Machine-learning estimates, not calculations

monoclinic hafnium(IV) oxide, chromium interstitial defect complexed with indium replacing hafnium by surrogate HSE06 (remark: shallow levels aren't counted) → (0/+1) CTL below the CBM 2.62 eV
α-quartz SiO2 (space group P3221), Se on O's site next to interstitial F by ML-estimated HSE06 (remark: shallow levels aren't counted) → (+1/+2) CTL below the CBM 7.42 eV